According to ML-r²SCAN+rVV10, KPb2I5 (Cmmm) (remark: without LO-TO splitting) has a highest Γ-point phonon frequency of 121 cm^-1.
According to an ML model of the study of adsorption in HSE06+D4 (starting from r²SCAN's structures), the (010) surface of Ti7MnAlPdC5 (Cm) has an energy change on hydrogen adsorption using the HSE06 hybrid functional with Grimme's D4 dispersion of -1.20 eV.
According to ML-r²SCAN+rVV10, R-3m KYS2(10-14) on R-3m MoB2(10-14) (remark: this method failed a lab check) has an interface separation energy of 1.13 J m-2.
According to ML-r2SCAN, Na3HfV2Se6 (C2/m) has an ε_elec from r2SCAN of 8.5.